Rough figures, taken from calculations and perturbed at random

approximate HSE06 predicts that the nearest-neighbour configuration of a vacancy left by a missing O atom and an empty O lattice site in A-La2O3 (remark: v_O–v_O(+4) may not be converged) has a fixed-charge binding energy for v_O(+2) + v_O(+2) → v_O–v_O(+4) of -0.72 eV.